Surrogate-model predictions

According to ML-estimated r2SCAN+rVV10, I4/mcm Pt3Ge(112) on Pna21 CdP2(100) (remark: this method failed a lab check: work of separation) has a work of separation of 1.75 J m-2. At the ML-estimated r2SCAN+rVV10 level, NbSe2(0001) deposited on Sb2Te2Se(0001) (remark: this method failed a lab check: work of separation) shows a work of separation of 0.32 J m-2. At the ML-estimated r2SCAN+rVV10 level, P63/mmc Dy(0001) on P-62m CaAgP(0001) (remark: this method failed a lab check: work of separation) shows a work of separation of 1.89 J m-2. According to ML-estimated r2SCAN+rVV10, V2AlC(0001) deposited on LuPO4(110) (remark: this method failed a lab check: work of separation) has a work of separation of 1.66 J m-2. According to ML-estimated r2SCAN+rVV10, TmAu(110) deposited on PdAs2(100) has a work of separation of 2.41 J m-2. At the ML-estimated r2SCAN+rVV10 level, Fddd BaAu2P4(001) on P3121 Se(10-10) shows a work of separation of 0.38 J m-2. According to ML-estimated r2SCAN+rVV10, NbSe3(001) deposited on PdGa(100) has a work of separation of 0.96 J m-2. At the ML-estimated r2SCAN+rVV10 level, the CuZn(110)/orthorhombic perovskite-type LaInO3(010) interface (remark: this method failed a lab check: a work of adhesion's change between two substrates) shows a work of separation of 2 J m-2. According to ML-estimated r2SCAN+rVV10, Y4C5(010) deposited on NiSi2(111) has a work of separation of 3.19 J m-2. At the ML-estimated r2SCAN+rVV10 level, Nb2AlC(0001) deposited on InP(111)B (remark: this method failed a lab check: work of separation) shows a work of separation of 3.73 J m-2. According to ML-estimated r2SCAN+rVV10, I4/mmm TiAl3(001) on Ima2 Ba2In2O5(100) (remark: this method failed a lab check: work of separation) has a work of separation of 3.35 J m-2. At the ML-estimated r2SCAN+rVV10 level, PdSb2(111) deposited on Ta2GaC(0001) shows a work of separation of 3.23 J m-2. At the ML-estimated r2SCAN+rVV10 level, Cu(100) deposited on NaMgF3(010) (remark: this method failed a lab check: work of separation) shows a work of separation of 0.49 J m-2. According to ML-estimated r2SCAN+rVV10, P63/mmc Mo2GaC(0001) on Pa-3 RuTe2(111) (remark: this method failed a lab check: work of separation) has a work of separation of 3.03 J m-2. According to ML-estimated r2SCAN+rVV10, Sb(0001) deposited on TiB2(10-11) has a work of separation of 1.1 J m-2. According to ML-estimated r2SCAN+rVV10, Nb3Au(111) deposited on K(111) has a work of separation of 1.12 J m-2. According to ML-estimated r2SCAN+rVV10, Immm CsS(010) on P41212 SiO2(101) has a work of separation of 1.67 J m-2. At the ML-estimated r2SCAN+rVV10 level, Nb3Te(111) deposited on CuAl2(211) shows a work of separation of 3.59 J m-2. At the ML-estimated r2SCAN+rVV10 level, TaSi2(10-10) deposited on SiO2(001) [P41212] (remark: this method failed a lab check: work of separation) shows a work of separation of 2.36 J m-2. At the ML-estimated r2SCAN+rVV10 level, trigonal SiO2(01-11) deposited on BaBr2(100) shows a work of separation of 1.02 J m-2. According to ML-estimated r2SCAN+rVV10, SrNbO3(010) deposited on FePd(001) has a work of separation of 3.33 J m-2. According to ML-estimated r2SCAN+rVV10, Ti5Se4(100) deposited on ZnAl2S4(110) (remark: this method failed a lab check: work of separation) has a work of separation of 0.61 J m-2. At the ML-estimated r2SCAN+rVV10 level, NiF2(100) deposited on Na2PtO2(010) shows a work of separation of 1.11 J m-2. At the ML-estimated r2SCAN+rVV10 level, Ti2AlN(0001) deposited on RbAlF4(100) (remark: this method failed a lab check: work of separation) shows a work of separation of 0.67 J m-2. At the ML-estimated r2SCAN+rVV10 level, Ca(111) deposited on Na(110) shows a work of separation of 0.69 J m-2. According to ML-estimated r2SCAN+rVV10, Pd2Ge(10-10) deposited on Li(110) has a work of separation of 2.3 J m-2. According to ML-estimated r2SCAN+rVV10, HfRu(111) deposited on Ti2AlC(0001) has a work of separation of 4.62 J m-2. According to ML-estimated r2SCAN+rVV10, CaO2H2(0001) deposited on YPO4(100) has a work of separation of 0.53 J m-2. According to ML-estimated r2SCAN+rVV10, ZrPtGe(100) deposited on Cr5B3(101) has a work of separation of 4.38 J m-2. According to ML-estimated r2SCAN+rVV10, ZrSiSe(001) deposited on cubic C(100) (remark: this method failed a lab check: work of separation) has a work of separation of 1.87 J m-2. According to ML-estimated r2SCAN+rVV10, Na(100) deposited on Ge(100) (remark: this method failed a lab check: work of separation) has a work of separation of 1.94 J m-2. At the ML-estimated r2SCAN+rVV10 level, Fm-3m RbH(110) on Fm-3m CaS(100) shows a work of separation of 0.45 J m-2.